Formula & Symmetry & Theory & Result \\
\hline
ordered HgSe0.2Te0.8 & R3m & ML-r²SCAN+rVV10 and r²SCAN & largest shear thickness coupling k2 0.3 % \\
LaAc5N6 & C2/m & ML-r²SCAN+rVV10 shifted to the HSE06 gap & refractive index at long wavelengths 2.98 \\